Surrogate-model predictions

estimated r2SCAN+rVV10 gives a film of V(110) on BaO-terminated BaTiO<sub>3</sub>(001) (cubic perovskite structure) (remark: this method failed a lab check: a work of adhesion's change between two substrates) a work of separation of 1.2 J m-2.